Hg2Cd3Se5 in Cmc21 / ML-r²SCAN+rVV10 / predicted V(dE_g/dV) -1.9 eV